Estimates, from a fitted model

For each compound: ML-estimated lattice constant [Å]; ML-estimated room-temperature thermal conductivity [W/m·K]; ML-estimated formation energy [eV/atom]; ML-estimated linear thermal expansion coefficient [10⁻⁶/K]; ML-estimated bulk modulus [gigapascals]
Ba<sub>13</sub>F<sub>10</sub>H<sub>12</sub>O<sub>34</sub>Si<sub>10</sub> (space group R-3) | 8.65, 1.61, -2.99, 15, 63
TmPd2Si2 (space group I4/mmm) | 4.080, 31.9, -0.92, 12, 150
Sn<sub>2</sub>KF<sub>5</sub> (space group P4<sub>2</sub>/nbc) | 8.00, 0.97, -2.52, 27, 20
Ni<sub>2</sub>Al<sub>4</sub>Ca (space group P4/ncc) | 8.90, 38.5, -0.52, 14, 100
Rh<sub>2</sub>Al<sub>3</sub>Nd (space group P6/mmm) | 6.73, 19.9, -0.87, 11, 120
Se<sub>5</sub>SiAl (space group P4/mmm) | 6.70, 1.34, -0.63, 14, 21
GaEr<sub>3</sub>O (space group Pm-3m) | 4.636, 15.0, -1.54, 12, 90
AuMn<sub>3</sub>C (space group Pm-3m) | 4.007, 9.5, -0.15, 12, 130
AlZnGaO4 (space group Fd-3m) | 7.34, 8.2, -2.63, 7.3, 200
Sb<sub>2</sub>OSe<sub>2</sub> (space group R3m) | 4.436, 0.92, -0.61, 17, 38
Ti<sub>4</sub>Ca<sub>6</sub>Gd<sub>2</sub>O<sub>17</sub> (space group P6<sub>3</sub>/mmc) | 5.713, 1.94, -3.50, 10, 140
Sr<sub>2.7</sub>Ca<sub>0.3</sub>FeTiO<sub>6.76</sub> (space group I4/mmm) | 3.966, 2.39, -3.02, 11, 140
Mg0.36Ni0.64O (space group Fm-3m) | 4.317, 17.1, -1.92, 11, 180
ordered Gd<sub>4</sub>Si<sub>8</sub>Ge<sub>15</sub> (space group Pm-3n) | 6.279, 12.4, -0.27, 11, 80
SiAg<sub>2</sub>Ga (space group Fm-3m) | 6.264, 37.2, 0.05, 20, 90
NiPr<sub>2</sub>SrS<sub>5</sub> (space group I4/mcm) | 7.75, 1.17, -1.94, 15, 66
Co<sub>3</sub>InSiSeS (space group R-3m) | 5.150, 2.11, -0.44, 13, 100
NbMgSm<sub>4</sub> (space group F-43m) | 10.30, 1.91, -0.04, 12, 49
Na<sub>5</sub>KS<sub>3</sub> (space group P-62c) | 7.48, 3.28, -1.27, 30, 29
PrSbO<sub>4</sub> (space group Fm-3m) | 6.78, 4.95, -2.65, 7.5, 140
Nb<sub>9</sub>Fe<sub>9</sub>Se<sub>16</sub> (space group P-42m) | 5.541, 3.54, -0.70, 13, 71
ScCoP<sub>0.2</sub>Al<sub>4.8</sub> (space group P4/mmm) | 5.440, 34.6, -0.51, 13, 110
Mo<sub>0.69</sub>Re<sub>0.31</sub> (space group Im-3m) | 3.853, 30.6, 0.02, 6.5, 300
InCrBa<sub>3</sub>O<sub>6</sub> (space group R-3c) | 8.42, 1.56, -2.66, 12, 110